Estimates from a network trained on simulations for materials that may not exist (not calculations).

[ML-r2SCAN] AcMg2N4Nb (space group Pmn21), (103) surface, from the bulk band edges: ionization potential = 3.5 eV
[ML-r2SCAN+U] NiWO4 (nickel(II) tungstate) (space group P3121): shear modulus = 16 GPa
[ML-r2SCAN+rVV10 with HSE06 band edges] Nd2CuAlSe5 (space group Cmc21), Al on Cu's site (remark: further charges may be stable; 4f levels left out): transition level above valence band (+1/0) = 1.5 eV
[ML-r2SCAN+rVV10] amorphous Ta0.77Ge0.15Nb0.08O2.42 (remark: a learned potential made the glass): Young's modulus = 86 GPa
[ML-r2SCAN] TiFe2 on 3C-SiC(110): interface energy = 2.7 J/m²
[ML-r2SCAN] HfV2O7 (hafnium vanadate) (space group Pa-3): static dielectric constant = 15
[ML-r2SCAN+rVV10] BaMgSb2Zn (space group Pnma), temperature: 300: mean lattice thermal conductivity with one isotope of each element at 300 K by the Boltzmann equation in r2SCAN = 1.2 W/(m K)
[ML-r2SCAN] Li3Nb4Pt2Ta3 (space group Cmmm): plasma frequency = 4.0 eV